Output of a DFT surrogate for materials that may not exist.

Calculations on the Mg(0001)/1L PtTe2 junction with ML-r2SCAN+rVV10 yield a unrelaxed work of separation of 0.70 J/m².
With ML-r2SCAN+rVV10, we obtain for the graphite/1L SnO junction a unrelaxed work of separation of 0.22 J/m².
Calculations on the Tl(0001)/1L BiOCl junction with ML-r2SCAN+rVV10 yield a unrelaxed work of separation of 0.33 J/m².
Calculations on monolayer ZrS2 on CoSi2(110) with ML-r2SCAN+rVV10 yield a unrelaxed work of separation of 0.78 J/m².
With ML-r2SCAN+rVV10, we obtain for the Cd(10-10)/1L PtS2 junction a unrelaxed work of separation of 0.51 J/m².
Calculations on the Ag(110)/1L SnSe2 junction with ML-r2SCAN+rVV10 yield a unrelaxed work of separation of 1.09 J/m².
With ML-r2SCAN+rVV10, we obtain for the Ni(111)/1L WSe2 junction a unrelaxed work of separation of 1.07 J/m².
Calculations on monolayer WSi2N4 on WSi2(110) with ML-r2SCAN+rVV10 yield a unrelaxed work of separation of 0.38 J/m².
Calculations on the Ir(100)/1L antimonene junction with ML-r2SCAN+rVV10 yield a unrelaxed work of separation of 2.55 J/m².
With ML-r2SCAN+rVV10, we obtain for the Pt3Sn(111)/1L BiOI junction a unrelaxed work of separation of 0.38 J/m².
Calculations on monolayer Sb2Te3 on Cr(110) with ML-r2SCAN+rVV10 yield a unrelaxed work of separation of 3.34 J/m².
With ML-r2SCAN+rVV10, we obtain for monolayer Sb2Te3 on Zn(10-10) a unrelaxed work of separation of 0.45 J/m².